Machine-learning estimates for real and hypothetical materials:

When actinium fluoride [P3̄m1, No. 164] is calculated with ML-r2SCAN, the r2SCAN-calculated ε_inf is 2.57. When BaTiN₂ [P4/nmm, No. 129] is calculated with ML-HSEsol, the high-frequency dielectric constant ε∞ is 6.85. We ran ML-HSE06 on potassium trivanadate [P2₁/m, No. 11] and found that its high-frequency dielectric constant ε∞ is 3.92. When BiMnGaO₅ [Pbam, No. 55] is calculated with ML-r²SCAN+U and HSE06, the high-frequency dielectric constant ε∞ is 5.97.